Machine-learning estimates, not calculations

Q: What does estimated r2SCAN+rVV10 give for the CaZn2As2(10-11) [P-3m1]/PbClF(001) [P4/nmm] interface?
A: The W_sep is 0.4 J/m^2.

Task: estimate the estimated r2SCAN+rVV10 result for P63/mcm Ti5Si3(10-10) on R-3m NiCl2(0001) (remark: this method failed a lab check: work of separation).
Answer: W_sep 0.7 J/m^2

Q: What does estimated r2SCAN+rVV10 give for Fm-3m Ir(100) on Pm-3m ScPd3(110)?
A: The W_sep is 4.4 J/m^2.

Q: What does estimated r2SCAN+rVV10 give for Pmmn Cu3Al(100) on P63/mmc Ru(10-10)?
A: The W_sep is 4.5 J/m^2.

Q: What does estimated r2SCAN+rVV10 give for the Mo3Te4(10-11) [R-3]/B13C2(01-15) [R-3m] interface?
A: The W_sep is 1.3 J/m^2.

Q: What does estimated r2SCAN+rVV10 give for the ErAs(100) [Fm-3m]/Sr2Sn(001) [Pnma] interface (remark: this method failed a lab check: work of separation)?
A: The W_sep is 0.9 J/m^2.

Q: What does estimated r2SCAN+rVV10 give for the ScSe(100) [Fm-3m]/Ti(0001) [P6_3/mmc] interface?
A: The W_sep is 2.3 J/m^2.

Task: estimate the estimated r2SCAN+rVV10 result for Fm-3m Pd(100) on Pnma YScO3(001) (remark: this method failed a lab check: work of separation).
Answer: W_sep 1.8 J/m^2

Q: What does estimated r2SCAN+rVV10 give for the Cd(0001) [P6_3/mmc]/InGaSb2(100) [P-4m2] [zincblende (110)] interface (remark: this method failed a lab check: work of separation)?
A: The W_sep is 0.7 J/m^2.

Q: What does estimated r2SCAN+rVV10 give for the CaI2(0001) [P-3m1]/BN(111)B [F-43m] interface?
A: The W_sep is 0.3 J/m^2.

Q: What does estimated r2SCAN+rVV10 give for the Tm(0001) [P6_3/mmc]/LiTl(111) [Pm-3m] interface?
A: The W_sep is 2 J/m^2.

Task: estimate the estimated r2SCAN+rVV10 result for P63/mmc Cr2AlC(10-10) on P63/mmc Pr(0001).
Answer: W_sep 2.5 J/m^2